Estimated by a model fitted to DFT

rhombohedral Ni3C(10-14) with a fcc Ag(110) overlayer
functional: ML-r2SCAN+rVV10
W_sep: 2.94 J/m2

Pca21 HfO2(110) on Cmc21 BaMgF4(010)
functional: ML-r2SCAN+rVV10
W_sep: 1.14 J/m2

P63/mmc C(0001) on R-3m MgAl2Se4(0001)
functional: ML-r2SCAN+rVV10
remark: this method failed a lab check: work of separation
W_sep: 0.26 J/m2

rutile IrO2(101) with a C15 LuIr2(111) overlayer
functional: ML-r2SCAN+rVV10
W_sep: 4.63 J/m2

orthorhombic Y3Ge5(010) with a hexagonal Ru(10-10) overlayer
functional: ML-r2SCAN+rVV10
W_sep: 3.6 J/m2

B2 TbMg(110) with a CaCu5-type YCo5(10-10) overlayer
functional: ML-r2SCAN+rVV10
W_sep: 3.26 J/m2

I4/mcm Zr2Ni(110) on Fm-3m Ca(111)
functional: ML-r2SCAN+rVV10
W_sep: 2.01 J/m2

tetragonal Sn(101) with an orthorhombic PdGe(111) overlayer
functional: ML-r2SCAN+rVV10
W_sep: 1.88 J/m2

CsCl-type HoHg(111) with a tetragonal FePd(101) overlayer
functional: ML-r2SCAN+rVV10
W_sep: 3.11 J/m2

cubic Fe4N(111) with a rhombohedral Bi(01-12) overlayer
functional: ML-r2SCAN+rVV10
W_sep: 2.57 J/m2

Al2SiO5(101) with a Cu(111) overlayer
functional: ML-r2SCAN+rVV10
remark: this method failed a lab check: a work of adhesion's change between two substrates
W_sep: 0.88 J/m2

R-3m PtCoO2(11-20) on P63mc GaN(10-10)
functional: ML-r2SCAN+rVV10
remark: this method failed a lab check: work of separation
W_sep: 2.06 J/m2

cubic MgPd(110) with a tetragonal TiH2(112) overlayer
functional: ML-r2SCAN+rVV10
W_sep: 2.3 J/m2

orthorhombic RuB2(001) with a tetragonal Sn(101) overlayer
functional: ML-r2SCAN+rVV10
W_sep: 2.77 J/m2

P-3m1 Ta2C(0001) on Pm-3m TbMg(110)
functional: ML-r2SCAN+rVV10
W_sep: 2.91 J/m2

Fd-3m ZrMo2(100) on Pm-3m ScPd3(100)
functional: ML-r2SCAN+rVV10
W_sep: 4.19 J/m2

TiSi2(001) (Fddd) with a CsCl-type NdCd(111) overlayer
functional: ML-r2SCAN+rVV10
W_sep: 2.4 J/m2

orthorhombic LaInO3(110) with a cubic SrTl(111) overlayer
functional: ML-r2SCAN+rVV10
remark: this method failed a lab check: work of separation
W_sep: 1.85 J/m2

α-cristobalite-type SiO2(111) with a Rh(001) overlayer
functional: ML-r2SCAN+rVV10
remark: this method failed a lab check: a work of adhesion's change between two substrates
W_sep: 1.03 J/m2

cubic AuZn(111) with an orthorhombic Pd3S(001) overlayer
functional: ML-r2SCAN+rVV10
W_sep: 2.74 J/m2

cubic TiIr3(110) with a rhombohedral PtTe(0001) overlayer
functional: ML-r2SCAN+rVV10
W_sep: 2.39 J/m2

AlB2-type YSi2(10-10) with a cubic TaIr3(110) overlayer
functional: ML-r2SCAN+rVV10
W_sep: 4.8 J/m2

P63/mmc V2AlC(0001) on P41212 SiO2(001)
functional: ML-r2SCAN+rVV10
remark: this method failed a lab check: work of separation
W_sep: 2.87 J/m2

P-62m Yb3Si5(10-11) on P213 PdGa(110)
functional: ML-r2SCAN+rVV10
W_sep: 2.47 J/m2